Surrogate-model predictions for real and hypothetical materials (not simulated directly):

At the ML-r2SCAN meta-GGA level, BaLa2ZnO5 in Pnma (T/K = 300) shows an isotopically pure lattice thermal conductivity of 2.0 W/(m K).
According to ML-r2SCAN meta-GGA, NaCuZnSnTe4 in I-4 (temperature: 300) has a mean lattice thermal conductivity with one isotope of each element at 300 K by the Boltzmann equation in r2SCAN of 1.6 W/(m K).
According to ML-r2SCAN meta-GGA, CsPdCrF6 in Pnma (T/K = 300) has an isotopically pure lattice thermal conductivity of 1.2 W/(m K).
At the ML-r2SCAN meta-GGA level, C7H14N4O5S in P1 (T/K = 300) shows an isotopically pure lattice thermal conductivity of 1.6 W/(m K).
According to ML-r2SCAN meta-GGA, Li2InBSe4 in I-4 (T/K = 300) has an isotopically pure lattice thermal conductivity of 6 W/(m K).
According to ML-r2SCAN+rVV10, CaCdSi in F-43m (temperature: 300) has a mean lattice thermal conductivity with one isotope of each element at 300 K by the Boltzmann equation in r2SCAN of 5 W/(m K).
According to ML-r2SCAN+rVV10, Mg2Ga2Te5 in P-3m1 (T/K = 300) has an isotopically pure lattice thermal conductivity of 2.7 W/(m K).
At the ML-r2SCAN+rVV10 level, MgI2 (magnesium iodide) in P-3m1 (T/K = 300) shows an isotopically pure lattice thermal conductivity of 2.7 W/(m K).
At the ML-r2SCAN meta-GGA level, Sr3Tl3GaTeO12 in Pmn21 (T/K = 300) shows an isotopically pure lattice thermal conductivity of 1.8 W/(m K).
According to ML-r2SCAN meta-GGA, NaBiScSbO6 in P21 (temperature: 300) has a mean lattice thermal conductivity with one isotope of each element at 300 K by the Boltzmann equation in r2SCAN of 2.3 W/(m K).
At the ML-r2SCAN+U level, MgCoSi2O6 in P-42m (T/K = 300) shows an isotopically pure lattice thermal conductivity of 9 W/(m K).
According to ML-r2SCAN+U, GaTiF5 in C2/c (T/K = 300) has an isotopically pure lattice thermal conductivity of 1.0 W/(m K).
At the ML-r2SCAN meta-GGA level, Sr2InAlO5 in Cmc21 (at 300 K) shows an isotopically pure lattice thermal conductivity of 4 W/(m K).
At the ML-r2SCAN+U level, Mg14PbMnO16 in Pmmm (at 300 K) shows an isotopically pure lattice thermal conductivity of 11 W/(m K).
According to ML-r2SCAN meta-GGA, Sc4N2Se2S in C2/m (T/K = 300) has an isotopically pure lattice thermal conductivity of 8 W/(m K).
According to ML-r2SCAN+rVV10, Ba3Sr3Te3N2 in P4/ncc (T/K = 300) has an isotopically pure lattice thermal conductivity of 1.2 W/(m K).
At the ML-r2SCAN meta-GGA level, Sr2V2O7 in C2/m (at 300 K) shows an isotopically pure lattice thermal conductivity of 2.3 W/(m K).
According to ML-r2SCAN meta-GGA, NbRhSn in F-43m (at 300 K) has an isotopically pure lattice thermal conductivity of 20 W/(m K).
At the ML-r2SCAN+U level, BaO2 (barium peroxide) in Pnma (T/K = 300) shows an isotopically pure lattice thermal conductivity of 2.2 W/(m K).
According to ML-r2SCAN meta-GGA, Na3WO4Cl in P4/nmm (T/K = 300) has an isotopically pure lattice thermal conductivity of 1.3 W/(m K).
At the ML-r2SCAN meta-GGA level, Li3Mg2ZnGa3S9 in Pnma (T/K = 300) shows an isotopically pure lattice thermal conductivity of 5 W/(m K).
At the ML-r2SCAN meta-GGA level, ZnVTaO6 in P-31c (T/K = 300) shows an isotopically pure lattice thermal conductivity of 2.4 W/(m K).
At the ML-r2SCAN+rVV10 level, Ba3Pb2Sb4 in P21/c shows a mean lattice thermal conductivity with one isotope of each element at 300 K by the Boltzmann equation in r2SCAN of 0.8 W/(m K).
According to ML-r2SCAN+rVV10, Li2PrBr5 in Pnma (T/K = 300) has an isotopically pure lattice thermal conductivity of 0.8 W/(m K).